# Surrogate-model predictions for real and hypothetical materials (not first-principles results)

Calculations on Co32Si15B [Pm] with ML-r2SCAN yield a F_vib including zero-point energy at 298 K of 18 meV atom⁻¹.

Calculations on MnGaCuSn3Se9 [P21/c] with ML-r2SCAN+rVV10 yield a F_vib including zero-point energy at 298 K of -44 meV atom⁻¹.

With ML-r2SCAN, we obtain for Na2NbAsO6 [Ima2] a F_vib including zero-point energy at 298 K of 41 meV atom⁻¹.

With ML-r2SCAN, we obtain for Y6Zn18IrPt2 [P3m1] a F_vib including zero-point energy at 298 K of -40 meV atom⁻¹.

With ML-r2SCAN+rVV10, we obtain for Ca5As2OSe [Cmc21] a F_vib including zero-point energy at 298 K of -17 meV atom⁻¹.

Calculations on YInSeS [P-6m2] with ML-r2SCAN+rVV10 yield a F_vib including zero-point energy at 298 K of -49 meV atom⁻¹.

With ML-r2SCAN, we obtain for TiGa2Co10Si [P4mm] a F_vib including zero-point energy at 298 K of 0 meV atom⁻¹.

With ML-r2SCAN, we obtain for Cd2Ge2As3P [C2] a F_vib including zero-point energy at 298 K of -26 meV atom⁻¹.

With ML-r2SCAN, we obtain for Ba7Ga(BO3)6 [R-3] a F_vib including zero-point energy at 298 K of 45 meV atom⁻¹.

Calculations on SrY2GaO2F5 [I4/mmm] with ML-r2SCAN yield a F_vib including zero-point energy at 298 K of 7 meV atom⁻¹.

Calculations on CeMgZr3N6 [P2_1/m] with ML-r2SCAN yield a F_vib including zero-point energy at 298 K of 39 meV atom⁻¹.

With ML-r2SCAN+U, we obtain for YCu3Yb4O12 [Im-3] a F_vib including zero-point energy at 298 K of 31 meV atom⁻¹.